{"compound": "AgNiP4O12", "space_group": "C2/c", "method": "ML-r²SCAN+U", "G-modulus [GPa]": 30.6}
{"compound": "KPd2AuO4", "space_group": "P2/m, no. 10", "method": "ML-r²SCAN", "G-modulus [GPa]": 29.8}
{"compound": "La4NiHf3O12", "space_group": "I4/mmm", "method": "ML-r²SCAN+U", "G-modulus [GPa]": 76}
{"compound": "Sr2CaCuGa2F14", "space_group": "P-1, no. 2", "method": "ML-r²SCAN", "G-modulus [GPa]": 31.8}
{"compound": "MgScIn", "space_group": "P3_212, no. 153", "method": "ML-r²SCAN", "G-modulus [GPa]": 37.3}
{"compound": "Ba3Al2Cu2", "space_group": "R-3m, no. 166", "method": "ML-r²SCAN+rVV10", "G-modulus [GPa]": 8.3}
{"compound": "Sr3HfO5", "space_group": "Fm-3m, no. 225", "method": "ML-r²SCAN", "G-modulus [GPa]": 56}
{"compound": "MgPt9In2", "space_group": "P4/mmm, no. 123", "method": "ML-r²SCAN", "G-modulus [GPa]": 72}
{"compound": "Ca3SiAs4", "space_group": "Pnma, no. 62", "method": "ML-r²SCAN", "G-modulus [GPa]": 30.9}
{"compound": "Ti3Ga", "space_group": "Pmmn", "method": "ML-r²SCAN", "G-modulus [GPa]": 64}
{"compound": "ZnInSbPo", "space_group": "R3m", "method": "ML-r²SCAN+rVV10", "G-modulus [GPa]": 19.8}
{"compound": "BaCeZn", "space_group": "I41/amd", "method": "ML-r²SCAN", "G-modulus [GPa]": 13.3}
{"compound": "Ca3Ru2F12", "space_group": "P-42_1m, no. 113", "method": "ML-r²SCAN", "G-modulus [GPa]": 27.6}
{"compound": "Ba15CdNi", "space_group": "P-6m2, no. 187", "method": "ML-r²SCAN", "G-modulus [GPa]": 5.4}
{"compound": "Hg3TeBr4", "space_group": "Cc, no. 9", "method": "ML-r²SCAN+rVV10", "G-modulus [GPa]": 5.8}
{"compound": "LaPd4In2Ru", "space_group": "P-1, no. 2", "method": "ML-r²SCAN", "G-modulus [GPa]": 33.6}